Estimated by a model fitted to DFT

{"formula": "wurtzite BeO", "sg": "P63mc, no. 186", "case": "v_O–C_i complex", "xc": "ML-DFT-HSE06", "remark": "shallow levels aren't counted", "transition level (+4/+2) above Ev [eV]": 1.52}
{"formula": "baddeleyite (ZrO2)", "case": "Lu_Zr–Mg_Zr complex", "xc": "ML-estimated DFT-HSE06", "Eb for neutral pair from neutral constituents (isolated defects minus complex) [eV]": 0.9}
{"formula": "c-BN", "case": "v_N–Co_i complex", "xc": "ML-estimated DFT-HSE06", "remark": "shallow levels aren't counted", "double acceptor level (-1/-2) above Ev [eV]": 5.52}
{"formula": "c-In2O3", "case": "In_O–Na_In complex", "xc": "ML-estimated DFT-HSE06", "Eb for In_O^+3 + Na_In^-2 → (In_O-Na_In)^+1 (isolated defects minus complex) [eV]": 3.89}
{"formula": "tetragonal HfSiO4", "sg": "I41/amd, no. 141", "case": "Fe_Si–Si_O complex", "xc": "ML-predicted DFT-HSE06", "Eb for Fermi level in the middle of the gap (isolated defects minus complex) [eV]": 2.62}
{"formula": "zinc-blende Si0.5Ge0.5", "case": "Zn_Si–C_i complex, ordered mixed crystal", "xc": "ML-predicted DFT-HSE06", "remark": "shallow levels aren't counted", "acceptor level (0/-1) above Ev [eV]": 0.34}
{"formula": "diamond cubic Si", "case": "Pd_Si–F_i complex", "xc": "ML-DFT-HSE06", "remark": "shallow levels aren't counted", "acceptor level (0/-1) above Ev [eV]": 0.87}
{"formula": "C-type Sc2O3", "case": "N_O–Ti_Sc complex", "xc": "surrogate DFT-HSE06", "remark": "shallow levels aren't counted", "triple donor level (+3/+2) above Ev [eV]": 1.47}
{"formula": "α-quartz SiO2", "case": "F_i–Na_i complex", "xc": "estimated DFT-HSE06", "Eb for F_i^-1 + Na_i^-1 → (F_i-Na_i)^-2 (isolated defects minus complex) [eV]": -0.08}
{"formula": "monoclinic HfO2", "case": "W_Hf–Co_i complex", "xc": "ML-DFT-HSE06", "remark": "shallow levels aren't counted", "transition level (+4/+3) above Ev [eV]": 2.08}
{"formula": "ZnO", "sg": "P63mc", "case": "Co migration by the interstitial mechanism, wurtzite, charge +3", "xc": "ML-estimated DFT-HSE06", "migration barrier [eV]": 1.27}
{"formula": "3C-SiC", "sg": "F-43m", "case": "B on Si's site next to O on Si's site", "xc": "ML-predicted DFT-HSE06", "Eb for Fermi level in the middle of the gap (isolated defects minus complex) [eV]": 1.18}
{"formula": "bcc Nb", "case": "migration of the Lu_Nb–v_Nb pair", "xc": "estimated DFT-r2SCAN", "migration barrier [eV]": 1.15}
{"formula": "beta-Ga2O3", "sg": "C2/m, no. 12", "case": "B_Ga–Zn_Ga complex", "xc": "estimated DFT-HSE06", "Eb for B_Ga^0 + Zn_Ga^-1 → (B_Ga-Zn_Ga)^-1 (isolated defects minus complex) [eV]": 0.17}
{"formula": "alpha-Al2O3", "sg": "R-3c", "case": "Cl on O's site next to Se on O's site", "xc": "ML-DFT-HSE06", "Eb for Cl_O^+1 + Se_O^+2 → (Cl_O-Se_O)^+3 (isolated defects minus complex) [eV]": -0.1}
{"formula": "hexagonal La2O3", "sg": "P-3m1", "case": "P on La's site next to Si on La's site", "xc": "estimated DFT-HSE06", "Eb for Fermi level in the middle of the gap (isolated defects minus complex) [eV]": 0.55}
{"formula": "zinc-blende InP", "sg": "F-43m, no. 216", "case": "Ni_In–Zn_In complex", "xc": "ML-DFT-HSE06", "Eb for neutral pair from neutral constituents (isolated defects minus complex) [eV]": 0.41}
{"formula": "tetragonal SnO", "case": "Pd_i diffusion, doubly positive", "xc": "surrogate DFT-HSE06", "migration barrier [eV]": 0.86}
{"formula": "WC-type TaN", "case": "migration of the Sb_Ta–v_Ta pair", "xc": "ML-DFT-r2SCAN", "migration barrier [eV]": 3.57}
{"formula": "wurtzite GaN", "sg": "P63mc, no. 186", "case": "F_N–Fe_i complex", "xc": "ML-predicted DFT-HSE06", "Eb for neutral pair from neutral constituents (isolated defects minus complex) [eV]": 0.89}
{"formula": "zinc-blende ZnS", "case": "As_i diffusion, singly positive", "xc": "surrogate DFT-HSE06", "migration barrier [eV]": 0.87}
{"formula": "β-Si3N4", "case": "O_i diffusion, doubly positive", "xc": "ML-DFT-HSE06", "migration barrier [eV]": 1.58}
{"formula": "anatase TiO2", "case": "Zn incorporated on the Ti sublattice adjacent to vanadium in an interstitial position", "xc": "ML-predicted DFT-HSE06", "remark": "shallow levels aren't counted", "double acceptor level (-1/-2) below Ec [eV]": 0}
{"formula": "GaAs", "sg": "F-43m", "case": "Cr migration by the interstitial mechanism, zinc-blende, charge +3", "xc": "estimated DFT-r2SCAN", "migration barrier [eV]": 1.25}
{"formula": "α-quartz GeO2", "case": "Te_i diffusion, net charge 0", "xc": "estimated DFT-r2SCAN", "migration barrier [eV]": 0.76}
{"formula": "zinc-blende GaP", "case": "Ge_i diffusion, net charge +4", "xc": "ML-predicted DFT-r2SCAN", "migration barrier [eV]": 2}
{"formula": "cubic diamond (C)", "case": "P_C–Sb_C complex", "xc": "ML-DFT-HSE06", "Eb for Fermi level in the middle of the gap (isolated defects minus complex) [eV]": -3.35}
{"formula": "wurtzite AlN", "sg": "P63mc, no. 186", "case": "Cd_Al–O_i complex", "xc": "ML-DFT-HSE06", "remark": "shallow levels aren't counted", "donor level (+1/0) above Ev [eV]": 0.44}
{"formula": "bixbyite Y2O3", "case": "migration of the Na_Y–v_Y pair, net charge -5", "xc": "ML-estimated DFT-r2SCAN", "migration barrier [eV]": 2.29}
{"formula": "WS2", "sg": "P63/mmc", "case": "vanadium migration by the interstitial mechanism, bulk 2H, charge +1", "xc": "ML-DFT-r2SCAN", "migration barrier [eV]": 1.05}
{"formula": "fluorite CaF2", "case": "Mg_Ca–Nb_Ca complex", "xc": "estimated DFT-HSE06", "Eb for Mg_Ca^0 + Nb_Ca^0 → (Mg_Ca-Nb_Ca)^0 (isolated defects minus complex) [eV]": 0.17}
{"formula": "rhombohedral LaAlO3", "case": "Sc_Al–Sr_La complex", "xc": "ML-DFT-HSE06", "Eb for Sc_Al^0 + Sr_La^-1 → (Sc_Al-Sr_La)^-1 (isolated defects minus complex) [eV]": 0.02}